Estimates for ideal, clean interfaces

Task: estimate the estimated r2SCAN+rVV10 result for the cubic trimolybdenum silicide (110)/tetragonal barium hydride iodide (001) interface (remark: this method failed a lab check: work of separation).
Answer: ideal work of separation (W_sep) 0.76 J m⁻²

Task: estimate the estimated r2SCAN+rVV10 result for the tetragonal Ti₅Te₄(110)/hexagonal LaCu₂(0001) interface.
Answer: ideal work of separation (W_sep) 1.29 J m⁻²

Q: What does estimated r2SCAN+rVV10 give for the cubic nickel(111)/monoclinic molybdenum dioxide (10-1) interface?
A: The ideal work of separation (W_sep) is 1.79 J m⁻².

Task: estimate the estimated r2SCAN+rVV10 result for the cubic silver bromide (100)/orthorhombic iron diselenide (101) interface.
Answer: ideal work of separation (W_sep) 0.81 J m⁻²

Task: estimate the estimated r2SCAN+rVV10 result for the hexagonal Ru₇B₃(0001)/trigonal Ni₂In₃(0001) interface.
Answer: ideal work of separation (W_sep) 3.35 J m⁻²

Q: What does estimated r2SCAN+rVV10 give for the cubic Co₂MnSi(110)/monoclinic molybdenum dioxide (010) interface?
A: The ideal work of separation (W_sep) is 1.75 J m⁻².

Q: What does estimated r2SCAN+rVV10 give for P6/mmm AlB2(10-11) on P21/c As2S3(010) (remark: this method failed a lab check: work of separation)?
A: The ideal work of separation (W_sep) is 0.93 J m⁻².

Q: What does estimated r2SCAN+rVV10 give for the rhombohedral B₁₃C₂(01-12)/cubic VRh₃(110) interface?
A: The ideal work of separation (W_sep) is 4.74 J m⁻².

Q: What does estimated r2SCAN+rVV10 give for P6/mmm NdGa2(10-11) on I-43d Y2C3(110)?
A: The ideal work of separation (W_sep) is 1.99 J m⁻².

Q: What does estimated r2SCAN+rVV10 give for C2/m Pt3Si(10-1) on Pnma Sb2S3(100) (remark: this method failed a lab check: work of separation)?
A: The ideal work of separation (W_sep) is 1.22 J m⁻².

Task: estimate the estimated r2SCAN+rVV10 result for the cubic AuZn(110)/cubic ScNiSb(110) interface (remark: this method failed a lab check: work of separation).
Answer: ideal work of separation (W_sep) 2.06 J m⁻²

Q: What does estimated r2SCAN+rVV10 give for the tetragonal V₃S(110)/tetragonal indium(101) interface?
A: The ideal work of separation (W_sep) is 1.89 J m⁻².

Q: What does estimated r2SCAN+rVV10 give for the orthorhombic scandium digermanide (010)/cubic PrPt₂(110) interface?
A: The ideal work of separation (W_sep) is 3.17 J m⁻².

Task: estimate the estimated r2SCAN+rVV10 result for the hexagonal titanium silicon carbide (0001)/tetragonal iron platinum (101) interface.
Answer: ideal work of separation (W_sep) 4.68 J m⁻²

Task: estimate the estimated r2SCAN+rVV10 result for the orthorhombic scandium digermanide (021)/tetragonal Gd₂BiO₂(001) interface.
Answer: ideal work of separation (W_sep) 2.23 J m⁻²

Q: What does estimated r2SCAN+rVV10 give for the orthorhombic CaAg(001)/orthorhombic Rb₂PtS₂(011) interface (remark: this method failed a lab check: work of separation)?
A: The ideal work of separation (W_sep) is 0.58 J m⁻².